Estimated by a model fitted to DFT

At the surrogate r²SCAN+rVV10 level, the Pm-3m HoTl(110)/P42/n Nb3Si(110) interface shows a work of separation of 3.02 J/m².
At the surrogate r²SCAN+rVV10 level, P63/mmc Ti2InN(0001) on P-3m1 CaCd2P2(0001) (remark: this method failed a lab check: work of separation) shows a work of separation of 2.4 J/m².
According to surrogate r²SCAN+rVV10, Fm-3m Ag(110) on R-3m RbSmS2(10-14) (remark: this method failed a lab check: work of separation) has a work of separation of 0.97 J/m².
According to surrogate r²SCAN+rVV10, the Fd-3m LaMg2(100)/Fd-3m NdPt2(100) interface has a work of separation of 2.91 J/m².
According to surrogate r²SCAN+rVV10, the P63/mmc Nb2AlC(0001)/P63/mmc Zr(10-10) interface has a work of separation of 4.19 J/m².
According to surrogate r²SCAN+rVV10, the I-42m Cu2CdGeTe4(001)/Fm-3m SnTe(100) interface has a work of separation of 0.5 J/m².
At the surrogate r²SCAN+rVV10 level, the Fm-3m HfN(100)/P4/mbm Ta3B2(111) interface shows a work of separation of 2.93 J/m².
According to surrogate r²SCAN+rVV10, the Fm-3m TiC(100)/P63/mmc Mg(0001) interface has a work of separation of 1.74 J/m².